Surrogate-model predictions

1. Zn (0001) [P63/mmc]/Mg2Ge (110) [Fm-3m]: surrogate r2SCAN+rVV10 (remark: this method failed a lab check: work of separation) work of separation 1.21 J/m²
2. P6/mmm ScB2(0001) on F-43m InAs(111)A: surrogate r2SCAN+rVV10 (remark: this method failed a lab check: work of separation) work of separation 2.43 J/m²
3. TiRu (111) [Pm-3m]/Na2Se (111) [Fm-3m]: surrogate r2SCAN+rVV10 (remark: this method failed a lab check: work of separation) work of separation 0.93 J/m²
4. Pt (110) [Fm-3m]/GeSe (100) [Pnma]: surrogate r2SCAN+rVV10 (remark: this method failed a lab check: work of separation) work of separation 2.52 J/m²
5. Co2FeAl (110) [Fm-3m]/ScNi2 (110) [Fd-3m]: surrogate r2SCAN+rVV10 work of separation 3.93 J/m²
6. P63/mmc InGaO3(0001) on Ibam SiS2(100): surrogate r2SCAN+rVV10 work of separation 0.16 J/m²
7. NaCl (100) [Fm-3m]/MgIn2S4 (100) [Fd-3m]: surrogate r2SCAN+rVV10 work of separation 0.21 J/m²
8. VB (001) [Cmcm]/Ru5Si3 (010) [Pbam]: surrogate r2SCAN+rVV10 work of separation 5.68 J/m²
9. CoAl (110)/corundum-type Ga2O3 (11−20): surrogate r2SCAN+rVV10 (remark: this method failed a lab check: a work of adhesion's change between two substrates) work of separation 2.02 J/m²
10. Ag (111) [Fm-3m]/CoGa (110) [Pm-3m]: surrogate r2SCAN+rVV10 work of separation 2.34 J/m²
11. HfB2 (0001) [P6/mmm]/Co2MnSi (111) [Fm-3m]: surrogate r2SCAN+rVV10 work of separation 5.09 J/m²
12. Pm-3m LuMg(100) on P6/mmm BaAg5(10-10): surrogate r2SCAN+rVV10 work of separation 2.63 J/m²
13. I4/mmm In(110) on P-6m2 MoP(0001): surrogate r2SCAN+rVV10 work of separation 3.25 J/m²
14. Ti2N (210) [P42/mnm]/CuAlO2 (01-12) [R-3m]: surrogate r2SCAN+rVV10 (remark: this method failed a lab check: work of separation) work of separation 2.25 J/m²
15. Ta2N (0001) [P-31m]/RuTe2 (111) [Pa-3]: surrogate r2SCAN+rVV10 (remark: this method failed a lab check: work of separation) work of separation 3.35 J/m²
16. AgAlS2 (101) [I-42d]/CaF2 (110) [Fm-3m]: surrogate r2SCAN+rVV10 work of separation 0.73 J/m²
17. Pt (100) [Fm-3m]/K2PtCl6 (111) [Fm-3m]: surrogate r2SCAN+rVV10 (remark: this method failed a lab check: work of separation) work of separation 0.88 J/m²
18. Fd-3m LiZn(110) on R-3c Ga2O3(0001): surrogate r2SCAN+rVV10 (remark: this method failed a lab check: work of separation) work of separation 1.99 J/m²
19. Ta2Ni (110) [I4/mcm]/KSnAs (10-10) [P63mc]: surrogate r2SCAN+rVV10 (remark: this method failed a lab check: work of separation) work of separation 2.54 J/m²
20. P63/mmc Ti(0001) on Pm-3m HoHg(110): surrogate r2SCAN+rVV10 work of separation 2.98 J/m²
21. NbPd3 (112) [I4/mmm]/Pd (100) [Fm-3m]: surrogate r2SCAN+rVV10 work of separation 4.21 J/m²
22. CaAg (111) [Cmcm]/NbBO4 (110) [I41/amd]: surrogate r2SCAN+rVV10 (remark: this method failed a lab check: work of separation) work of separation 1.61 J/m²
23. C (110) [Fd-3m]/BaSnO3 (100) [Pm-3m]: surrogate r2SCAN+rVV10 work of separation 1.58 J/m²
24. In (001) [I4/mmm]/ZrPtGe (101) [Pnma]: surrogate r2SCAN+rVV10 work of separation 2.1 J/m²
25. Pt5Se4 (001) [P21/c]/ZnSnAs2 (110) [I-42d]: surrogate r2SCAN+rVV10 (remark: this method failed a lab check: work of separation) work of separation 0.87 J/m²
26. BaSnF6 (11-20) [R-3]/RbSmS2 (0001) [R-3m]: surrogate r2SCAN+rVV10 work of separation 0.29 J/m²
27. SrMg2Bi2 (0001) [P-3m1]/Ge2Sb2Te5 (0001) [P-3m1]: surrogate r2SCAN+rVV10 work of separation 0.4 J/m²
28. Fm-3m La(111) on Pm-3m MgPd(100): surrogate r2SCAN+rVV10 work of separation 3.2 J/m²
29. Tl (0001)/Ca-terminated CaTiO3 (010): surrogate r2SCAN+rVV10 (remark: this method failed a lab check: a work of adhesion's change between two substrates) work of separation 0.48 J/m²
30. Mg (0001) [P63/mmc]/In (110) [I4/mmm]: surrogate r2SCAN+rVV10 work of separation 1.13 J/m²
31. Cr3Si (110) [Pm-3n]/BaPdS2 (110) [Cmcm]: surrogate r2SCAN+rVV10 (remark: this method failed a lab check: work of separation) work of separation 2.38 J/m²
32. Pm-3m VRh3(100) on P21/m HfSe3(101): surrogate r2SCAN+rVV10 (remark: this method failed a lab check: work of separation) work of separation 3.05 J/m²